# Output of a DFT surrogate (not first-principles results)

Q: What does ML-r2SCAN+D3 give for amorphous Si8Sb9Te73Se10 (remark: a learned potential made the glass)?
A: The predicted Eg (without band tails) is 0.99 eV.

Q: What does ML-r2SCAN+D3 give for amorphous Sb23S11Se66 (remark: a learned potential made the glass)?
A: The predicted Eg (without band tails) is 1.09 eV.